| Compound | Symmetry | Case | Functional | Result |
|---|---|---|---|---|
| hexagonal Ga2 Rh3 Zr1 | No. 194 | - | ML-r2SCAN | bulk over shear modulus 2.82 |
| SrAu2F8 | I422 | - | ML-r2SCAN | largest longitudinal g 7 mV m/N |
| trigonal Ir1 Mn1 O6 Th1 | No. 149 | absolute temperature 300 K | ML-r2SCAN+U | lattice thermal conductivity in 100 nm grains 5.0 W/(m K) |
| YMn6Al6 | Imm2 | - | ML-r2SCAN | absorption of a small sphere in water (700 to 1350 nm) 4.76 μm²/μm³ |
| orthorhombic Au3 V4 Zn4 | No. 71 | - | ML-r2SCAN | absorption of a small sphere in water (400 to 700 nm) 11.2 μm²/μm³ |
| GaAlO3 | R-3 | interstitial H | ML-r2SCAN, against HSE06's band edges | defect's deepest level, from the nearer band edge 0.79 eV |
| monoclinic Cu1 La1 Sn6 Y8 Zn11 | No. 12 | - | ML-r2SCAN | interband ε2 (1.25 eV) 28.0 |
| orthorhombic Mg3 O8 Pd1 | No. 20 | - | ML-r2SCAN | cohesive energy 4.15 eV/atom |
| triclinic Bi2 Cl8 Cu2 Ga2 S3 | No. 2 | - | ML-r2SCAN+rVV10 | transverse sound speed 1.59 km/s |
| Si0.03125Ge0.96875/AlP on InP(001) | - | - | ML-HSE06 + SOC | predicted first layer's gap 0.337 eV |
| YIn2GeBIr4 | P4mm | - | ML-r2SCAN | states at Fermi level with spin-orbit coupling 0.285 per eV per atom |
| monoclinic B2 In1 P3 | No. 14 | - | ML-r2SCAN | electron Frohlich coupling 0.222 |